Predictions of a model fitted to DFT for known or invented materials

Ba4Hf3SnO12 (space group P-1, #2) was studied in ML-r²SCAN, where its effective mass of holes equals 2.71 m_0.
LiCu3S8 (space group Pmmm, #47) was studied in ML-r²SCAN, where its K0 equals 71 GPa.
amorphous Lu54Te46 oxide was studied in ML-r²SCAN+rVV10 (remark: a learned potential made the glass), where its Young modulus equals 67 GPa.
Within ML-r²SCAN, Ti2Cd3CuGeTeO13 (space group P-1, #2) is found to have an electronic part of the relative permittivity at the r²SCAN level of 4.87.
The (110) surface of ZnBaScS4 (space group Imma) was studied in ML-r²SCAN, where its vacuum work function equals 5.10 eV.
Within ML-r²SCAN+rVV10, a-S-Sb (36 at.% Sb, balance S) (remark: a learned potential made the glass) is found to have a Young modulus of 19.7 GPa.
Within ML-r²SCAN+rVV10, ordered Mg0.125Zn0.875O2 (space group R-3, #148) is found to have a formation enthalpy of -1.01 eV per atom.
Within ML-r²SCAN+rVV10 with HSE06 band edges, TiAl(001) [P4/mmm]/Ag2BaGeS4(001) [I-42m] (remark: this method failed a lab check) is found to have a ΦBn of 0.75 eV.
Zr3OsCu2Zn3 (space group P-62m, #189) was studied in ML-r²SCAN, where its formation enthalpy equals -0.29 eV per atom.
Within ML-r²SCAN+rVV10, KSmS2(10-14) [R-3m] grown on YN(100) [Fm-3m] (remark: this method failed a lab check) is found to have a work of separation W_sep of 0.70 J/m^2.
Within ML-r²SCAN, a neutral Ga vacancy in Ge2GaTe (space group Cmcm) (Ga-rich) is found to have an E_f of 1.74 eV.
Within ML-r²SCAN+rVV10, monolayer GaSe/Td-MoTe2 is found to have an unrelaxed work of adhesion of 0.23 J/m^2.
Within ML-r²SCAN with HSE06 band edges, N on Se's site in Zn4TeAs2Se8 (space group Pnnm) (remark: further charges may be stable) is found to have a (0/1-) charge transition level above the VBM of 0.26 eV.
Within ML-HSE06 + SOC, the interface of Si with GaAs1−xSbx (x = 0.125) grown on GaAs(001) (remark: this method failed a lab check) is found to have a ΔEc (GaAs0.875Sb0.125 relative to Si) of 0.58 eV.
Within ML-GGA-PBEsol, a (110)-oriented RhPtCu3 surface (space group C2/m, #12) is found to have a vacuum work function of 5.00 eV.
Within ML-r²SCAN, V2Zn4Au (space group C2/m, #12) is found to have a formation enthalpy of -0.11 eV per atom.
Within ML-r²SCAN with hybrid band edges, the a-Al0.5P0.5O1.45N0.36/Si insulator-semiconductor interface (remark: a learned potential made the glass; this method failed a lab check) is found to have a CBO (Al0.5P0.5O1.45N0.36 minus Si) of 2.58 eV.
Within ML-r²SCAN with HSE06 band edges, a Ni substitutional on Mg (NiMg) in Mg2ZnSe2S (space group Cmc2_1, #36) (remark: further charges may be stable) is found to have a (1+/0) charge transition level above the VBM of 0.51 eV.
Within ML-r²SCAN, Sc5As4S (space group P3) is found to have an estimated bandgap energy of 0.00 eV.
β-ScO(OH) (temperature: 300 K) was studied in ML-r²SCAN+U, where its isotope-pure lattice thermal conductivity (LTC) equals 15.4 W/(m·K).
Within ML-r²SCAN+rVV10 with HSE06 band edges, Fdd2 Sr3As4(010) on Pm-3m BaSnO3(100) is found to have a ΔEv (Sr3As4 relative to BaSnO3) of 2.89 eV.
Within ML-r²SCAN+rVV10, Sr8SnPb7O24 (space group I-43m) is found to have a shear modulus of 53 GPa.
Cu3SeS2 (space group C2/m) was studied in ML-HSE, where its estimated bandgap energy equals 0.00 eV.
CuC6N2H4SCl (space group Ima2, #46) was studied in ML-r²SCAN+rVV10, where its effective mass of holes equals 4.3 m_0.